# Learned estimates of DFT results for materials that may not exist (not first-principles results)

1. BaCl₆LiLu (space group P312): ML-r²SCAN+rVV10 density 3.43 g/cm³